These calculated values have been blurred a little, so none is exact

m-HfO₂, Ca–Al defect pair (Ca(Hf)–Al(Hf)) | approximate HSE (remark: the host may rearrange around Al_Hf–Ca_Hf(0); the host may rearrange around Al_Hf–Ca_Hf(-1)) | charge-state transition level (-/0) referenced to the VBM 0.84 eV